{"compound": "NbVAu₄", "space_group": "P6/mmm", "method": "ML-DFT (r2SCAN)", "reflectance (633 nm) [%]": 59.2}